Properties predicted by machine learning for materials that may not exist (not calculations).

ML-r2SCAN+rVV10 run on Zn4AsPI2 (space group I-4, No. 82) finished: electron effective mass = 0.166 mₑ
ML-r2SCAN meta-GGA run on amorphous Si76Y24 oxynitride with 83% N (remark: a learned potential made the glass) finished: dielectric constant κ (static) = 11.6
ML-r2SCAN+rVV10 run on LiZnTlGeP4 (space group I-4) (remark: without LO-TO splitting) finished: highest optical phonon frequency at Γ = 426 cm⁻¹
an ML model of the study of a defect (r2SCAN, against HSE06's band edges) run on GaLaSrO4 (space group Cmcm, No. 63), H_i defect (remark: further charges may be stable) finished: defect formation energy E_f (E_F at midgap, most favorable chemical potentials) = 0.77 eV
ML-r2SCAN+U run on Hg2NpO4 (space group P-1), at 300 K finished: k_L (no isotope scattering) = 2.69 W/(m K)
ML-r2SCAN+rVV10 run on bilayer Cr3Se4 (remark: this method failed a lab check) finished: work of separation W_sep = 0.368 J/m²
ML-r2SCAN+rVV10 with HSE06 band edges run on film of orthorhombic Gd3NbO7 (111) on hexagonal BN (0001), fit 2 (remark: 4f levels left out) finished: VBO (Gd3NbO7 − BN) = -0.50 eV
ML-r2SCAN meta-GGA run on (10-11) PdSn2CoZn2 surface (space group R-3m, No. 166) finished: work function φ = 4.39 eV
ML-r2SCAN meta-GGA run on Y in the Co matrix (T = 850 K) finished: Gibbs free energy of grain boundary segregation = -1.48 eV
ML-r2SCAN meta-GGA run on FrAlH2 (space group Cmcm) finished: valence-band hole effective mass = 0.42 mₑ
ML-r2SCAN+rVV10 run on NiSi2 (111)–Cu3Au (111) interface (remark: this method failed a lab check) finished: W_sep = 2.55 J/m²
ML-r2SCAN meta-GGA run on SnCr2BaS5 (space group I4/mmm, No. 139) finished: plasma frequency = 1.68 eV
ML-r2SCAN+rVV10 run on C26H34Cl2N6O4 (space group P-1, No. 2) finished: electron effective mass = 7.5 mₑ
ML-r2SCAN+rVV10 run on C2H3CuN4S (space group P21/c, No. 14) finished: shear modulus of elasticity = 12.8 GPa
ML-r2SCAN+rVV10 run on glassy 62.3GeO2·28.4ZnO·9.3Y2O3 (remark: a learned potential made the glass) finished: density (d) = 4.82 g/cm3
ML-HSE06 hybrid DFT run on AgAsTiSe4 (space group Pm) finished: heat of formation = -0.61 eV/atom
ML-r2SCAN meta-GGA run on ErNiGd3S7 (space group P63, No. 173), 300 K finished: k_L (no isotope scattering) = 1.51 W/(m K)
ML-r2SCAN with HSE06 band edges run on TiOs on AlGaN2(000-1) (remark: this method failed a lab check) finished: barrier height Φ_Bn = 1.87 eV
ML-r2SCAN meta-GGA run on Sn (space group Fm-3m), dilute Se solute finished: heat of solution with respect to the pure elemental solute = -0.13 eV
ML-r2SCAN+rVV10 run on cubic LaRu2 (111) deposited on Bi2Te (0001) (P-3m1) (remark: this method failed a lab check) finished: W_sep = 1.91 J/m²
ML-r2SCAN meta-GGA run on Ru4Ir5 (space group R-3m), (10-14) surface finished: surface formation energy = 3.04 J/m²
ML-r2SCAN+rVV10 run on Bi (space group C2/m, No. 12), dilute Rh solute finished: heat of solution with respect to the pure elemental solute = 0.68 eV
ML-r2SCAN+rVV10 run on ZrCu2Tl2Te4 (space group C2/m, No. 12) finished: predicted E_g = 0.00 eV
ML-r2SCAN with HSE06 band edges run on In6TeO12 (space group R-3), Mn on In's site, in the growth that favours it most (remark: further charges may be stable) finished: formation energy ΔE_f with the Fermi level at the center of the bandgap = 0.29 eV